Estimates, from a fitted model

compound | ML-estimated band gap [eV]
SrSnN2: 1.83
Ga5Cd6RbSe14: 2.07
YNaTe3O8: 3.83
Ag5LaHg2S6 [#12]: 1.47
La1.8Ce0.2Se3: 1.50
Ge0.29TeAs0.71: 0.59
Ti2Sc2S7: 0.75
Ba3Cr1.98Fe0.02O8: 1.08